Output of a DFT surrogate for real and hypothetical materials.

Hf3 Mn4 S2 Se4 Ti8 (P1, No. 1) was studied in ML-r2SCAN+rVV10, where its predicted band gap equals 0.0 eV.

Within ML-r²SCAN, Na2 Np1 O5 Rb1 (P-3m1, No. 164) is found to have a predicted band gap of 1.3 eV.

Hf8ZnCu3Ag4 (Fm-3m) was studied in ML-r²SCAN, where its predicted band gap equals 0.0 eV.

Within ML-r2SCAN+rVV10, RbNbO3 (Pm-3m) is found to have a predicted band gap of 2.0 eV.

Within ML-r2SCAN+rVV10, La2 Nb1 O5 (P2$_{1}$/c, No. 14) is found to have a predicted band gap of 0.6 eV.

K5 Pb2 S5 (C2/m, No. 12) was studied in ML-r2SCAN+rVV10, where its predicted band gap equals 0.0 eV.

Bi8 Cu2 Sb1 Te2 (P-3m1, No. 164) was studied in ML-r2SCAN+rVV10, where its predicted band gap equals 0.0 eV.

Ag1 Gd2 I7 (P-1, No. 2) was studied in ML-r2SCAN+rVV10, where its predicted band gap equals 2.0 eV.

Within ML-r²SCAN, Li1 Mn6 Na2 S12 Tl3 (I-42m, No. 121) is found to have a predicted band gap of 1.1 eV.

Within ML-r²SCAN, Hf4 Ir3 Pt5 Te4 Ti2 (P4mm, No. 99) is found to have a predicted band gap of 0.0 eV.

Within ML-r²SCAN, SrTiC (Pmmn) is found to have a predicted band gap of 0.0 eV.

Within ML-r²SCAN, Cd4 Se3 Te1 (I-42m, No. 121) is found to have a predicted band gap of 1.0 eV.

Ga6 Ge1 Hf2 Sc2 Se2 Si2 (I4/m, No. 87) was studied in ML-r²SCAN, where its predicted band gap equals 0.0 eV.

Within ML-r2SCAN+rVV10, Br1 H13 N3 O3 P1 Te10 (P-1, No. 2) is found to have a predicted band gap of 0.8 eV.

Within ML-r2SCAN+rVV10, Li2 Si1 Sn1 Te4 (Fmm2, No. 42) is found to have a predicted band gap of 0.8 eV.

F4 N1 Nb3 O12 Zn5 (P2$_{1}$/m, No. 11) was studied in ML-r²SCAN, where its predicted band gap equals 2.7 eV.

C2 Hg1 In3 (Pmma, No. 51) was studied in ML-r²SCAN, where its predicted band gap equals 0.0 eV.

Ca1 Ru12 (I4/mmm, No. 139) was studied in ML-r²SCAN, where its predicted band gap equals 0.0 eV.

Within ML-r²SCAN, GaSi3 (P-1) is found to have a predicted band gap of 0.0 eV.

Mg1 O4 Rh2 (Fd-3m, No. 227) was studied in ML-r2SCAN+U, where its predicted band gap equals 1.7 eV.

Ba2 S7 Ta2 (C2/m, No. 12) was studied in ML-r2SCAN+rVV10, where its predicted band gap equals 2.4 eV.

Within ML-r²SCAN, Ag4 Mg3 Rh2 (P-3m1, No. 164) is found to have a predicted band gap of 0.0 eV.

Within ML-r2SCAN+rVV10, Bi1 Cs1 In1 Te3 (Cmcm, No. 63) is found to have a predicted band gap of 0.0 eV.

Within ML-r²SCAN, Ba1 Ru3 Sn3 (Imm2, No. 44) is found to have a predicted band gap of 0.0 eV.

N2 Pd7 Sc1 (I4/mmm, No. 139) was studied in ML-r²SCAN, where its predicted band gap equals 0.0 eV.

Within ML-r²SCAN, Eu1 K3 O7 Si2 (P6$_{3}$/mmc, No. 194) is found to have a predicted band gap of 0.6 eV.

Within ML-r²SCAN, Cs2Zn6TePd4Rh7 (Cmmm) is found to have a predicted band gap of 0.0 eV.

Within ML-revTPSS, LaFe2BAs (C2) is found to have a predicted band gap of 0.0 eV.

Within ML-r²SCAN, Bi1 Cu1 Pd6 (P4/mmm, No. 123) is found to have a predicted band gap of 0.0 eV.

Ca2Ga5Co5Ir3 (Amm2) was studied in ML-r²SCAN, where its predicted band gap equals 0.0 eV.

Cd2 Mg1 O8 P2 (P-1, No. 2) was studied in ML-r2SCAN0, where its predicted band gap equals 6.2 eV.

Cu3 Hf2 Ru1 (P6$_{3}$/mmc, No. 194) was studied in ML-r²SCAN, where its predicted band gap equals 0.0 eV.